Surrogate-model predictions

{"formula": "ZrSiO4", "sg": "I41/amd", "case": "S on O's site next to Zn on Si's site", "xc": "ML-estimated HSE06", "association energy for (S_{O}-Zn_{Si})× from S_{O}•• + Zn_{Si}′′ (energy released on pairing) [eV]": 2.79}